Surrogate-model predictions

ML-predicted HSE06 run on α-quartz SiO2, nearest-neighbor pair of Zn substituting for Si and a B atom occupying a Si site finished: binding energy (positive if they attract) (B_Si(-1) + Zn_Si(-1) → B_Si–Zn_Si(-2)) = 0.17 eV
ML-estimated HSE06 run on polar orthorhombic HfO2, Mg on Hf's site next to S on O's site finished: binding energy in the neutral charge state = 3.5 eV
ML-estimated DFT-HSE06 run on 4H-SiC [P63mc, #186], complex of the Ni interstitial and the vanadium interstitial finished: binding energy (positive if they attract) (Ni_i(-1) + vanadium_i(0) → Ni_i–vanadium_i(-1)) = 1.3 eV
ML-estimated HSE06 run on wurtzite ZnO, Fe at an interstitial site adjacent to the N-on-O substitution finished: binding energy of the complex formed via N_O(-1) + Fe_i(+1) → N_O–Fe_i(0) = 0.96 eV
surrogate HSE06 run on zinc-blende GaAs, single Li interstitial adjacent to the W_Ga substitutional defect finished: binding energy (positive if they attract) (W_Ga(+2) + Li_i(+1) → W_Ga–Li_i(+3)) = -0.54 eV
estimated HSE06 run on w-AlN, Fe_Al-Mn_i pair finished: binding energy (positive if they attract) (Fe_Al(0) + Mn_i(+2) → Fe_Al–Mn_i(+2)) = 0.61 eV
ML-HSE06 run on germanium, 1NN complex of a single Te atom replacing Ge with In on the Ge sublattice finished: binding energy (positive if they attract) (between neutral defects) = 1.63 eV
ML-predicted HSE06 run on BN [F-43m], F on the N site next to a Cu_i interstitial finished: pair binding energy for a Fermi level at mid-gap = 0.32 eV
ML-predicted HSE06 run on zinc-blende CdTe [F-43m], Na on Cd's site next to interstitial Li finished: binding energy for all-neutral constituents = 1.97 eV
ML-predicted HSE06 run on zinc-blende InP [F-43m], nearest-neighbour configuration of a single N atom replacing P and the Na-on-In substitution finished: complex binding energy for total charge -2 = 0.59 eV
estimated HSE06 run on diamond cubic Si [Fd-3m], Pd substituting for Si directly beside a single Ni interstitial finished: binding energy (positive if they attract) (Pd_Si(+1) + Ni_i(0) → Pd_Si–Ni_i(+1)) = 0.41 eV
surrogate HSE06 run on HfZrO4 [Pc], nearest-neighbor pair of Hf in place of one O atom and substitutional Al on the Hf sublattice, an ordered alloy finished: binding energy of the complex formed via Al_Hf(-1) + Hf_O(+2) → Al_Hf–Hf_O(+1) = 2.12 eV
surrogate HSE06 run on wurtzite GaN, Cr interstitial as a nearest neighbour of an interstitial Co atom finished: binding energy of the complex formed via Co_i(+2) + Cr_i(+3) → Co_i–Cr_i(+5) = -1.75 eV
ML-predicted HSE06 run on alpha-Al2O3 [R-3c], Re_Al-Zn_Al complex finished: stabilization energy of the pair in Re_Al(-2) + Zn_Al(-1) → Re_Al–Zn_Al(-3) = -0.65 eV
ML-HSE06 run on SiGe, ordered as zinc blende (the real alloy is random), V_Ge vacancy beside nitrogen on the silicon site finished: binding energy (positive if they attract) (between neutral defects) = 1.68 eV
ML-predicted HSE06 run on cubic diamond (C), interstitial Mn next to a N_i interstitial finished: binding energy of the pair in charge state 0 = 4.18 eV
ML-estimated HSE06 run on bixbyite In2O3, V_In-Be_i complex finished: binding energy evaluated at the host's own trapped hole's level = 0.32 eV